Estimated by a model fitted to DFT

According to surrogate HSE06, a complex of a Cu_Hf substitution and a Cu atom at an interstitial site in monoclinic HfO2 has a binding energy evaluated at the conduction band's bottom of 0.32 eV. According to ML-estimated HSE06, a complex of Al in place of one Si atom and Mg replacing a Si atom in zinc-blende SiC has a binding energy for all-neutral constituents of 0.33 eV.